Neither calculated nor measured, every value below is a machine-learned model's estimate of what the named method would find. Some random noise has been added.

As for a Cu dopant on a Ge site paired with Al at an interstitial site in zinc blende Si0.5Ge0.5 (alloy with ordered site occupancy), the binding energy for neutral pair from neutral constituents (energy cost of separating the pair) with estimated DFT-HSE06 comes out at about 3.3 eV.
Estimated DFT-HSE06 predicts the binding energy of the complex for neutral pair from neutral constituents (positive if bound) for the Ca-Ag pair (Ca_{Si}–Ag_{Si}) in zinc-blende Si0.5Ge0.5 (an ordered alloy) to be 0.73 eV.
We report the estimated DFT-HSE06 binding energy of the complex for neutral defects (energy released on pairing) for a pair made of a Li interstitial defect and a Te substitutional in germanium as 0.2 eV.
Turning to the defect in Si (silicon) made by adding interstitial carbon to a vacancy with four Al on neighbouring lattice sites, the estimated DFT-HSE06 interstitial binding energy (relative to the existing neutral cluster and a distant neutral interstitial, positive if bound) amounts to 4.58 eV.
Estimated DFT-HSE06 | Mg on Si's site next to Ta on Si's site in zinc-blende SiGe (F-43m, an ordered alloy) | pair binding energy (energy cost of separating the pair) for neutral defects | 1.2 eV
The estimated DFT-HSE06 data give the pairing energy for neutral pair from neutral constituents (positive if bound) for the Co-W pair (Co_{Si}–W_{i}) in Si-I as about 2.6 eV.
The binding energy E_b for neutral defects (positive means attraction) obtained with estimated DFT-HSE06 for a complex of S at an interstitial site and B at an interstitial site (Sᵢ–Bᵢ) in diamond-cubic Ge (Fd3̄m) is 1.3 eV.
Estimated DFT-HSE06 predicts the trap binding energy (last interstitial only, all species neutral, positive if trapped) for the ruthenium interstitial attached to a vacancy with four In on neighbouring lattice sites in Ge to be 1.6 eV.
Estimated DFT-HSE06 | Na on Ge's site next to Sn on Ge's site in diamond-cubic Ge (Fd-3m) | pairing energy (isolated defects minus complex) for neutral defects | 0.9 eV
If you need the complex binding energy for neutral pair from neutral constituents (positive if bound) for the (Ptᵢ–F_Si) defect complex in diamond cubic Si, estimated DFT-HSE06 gives 3.4 eV.
Estimated DFT-HSE06 puts the binding energy of the added interstitial for the complex formed when an extra nitrogen atom between lattice sites joins a single CV defect in Si-I (remark: all defects neutral) at 4.55 eV.
The estimated DFT-HSE06 number for the vacancy-dopant cluster binding energy (amount by which the neutral cluster lies below all its isolated neutral parts) of the vacancy-dopant cluster Ga3BV in diamond cubic Si is 4.2 eV.
